Estimates, from a fitted model

Columns: ML-estimated Debye temperature Θ_D [kelvin]; ML-estimated thermal conductivity [W/(m K)]
Ru4SmSn12 = 260 3.9
Re0.79Mo0.21 = 350 26
CHf2 = 320 31
NdGaP2 (space group I41/amd) = 350 3.2
AuHfNi2 = 280 32
HfHSe = 320 14
GeNiZr = 440 6.7
Pd8V (space group I4/mmm, No. 139) = 300 28